Estimates for ideal, clean interfaces

We ran ML-estimated r²SCAN+rVV10 on B2 HoMg(100)/orthorhombic PdSi(101) and found that its ideal work of separation is 3.1 J m-2.
We ran ML-estimated r²SCAN+rVV10 on orthorhombic Ti<sub>9</sub>Se<sub>2</sub>(100)/HfO<sub>2</sub>(001) [Pbca] (remark: this method failed a lab check: work of separation) and found that its ideal work of separation is 2.7 J m-2.
We ran ML-estimated r²SCAN+rVV10 on tetragonal Ta<sub>2</sub>Se(001)/C15 ZrW<sub>2</sub>(100) and found that its ideal work of separation is 1.9 J m-2.
We ran ML-estimated r²SCAN+rVV10 on bcc Ta(100)/tetragonal Zr<sub>5</sub>Te<sub>4</sub>(100) and found that its ideal work of separation is 1.8 J m-2.